# Estimates from a network trained on simulations for known or invented materials

[ML-r2SCAN meta-GGA] V₃Ta₃La₂Se₆S₆ [P1̄]: shear modulus = 38.8 GPa
[ML-r2SCAN meta-GGA] TaPt₂B₆ [R3̄m]: shear modulus = 115 GPa
[ML-r2SCAN meta-GGA] Sc₄Si₂Sn₅ [P2/m]: shear modulus = 44.1 GPa
[ML-r²SCAN+rVV10] C₁₄H₁₀S₅ [P1̄]: shear modulus = 5.7 GPa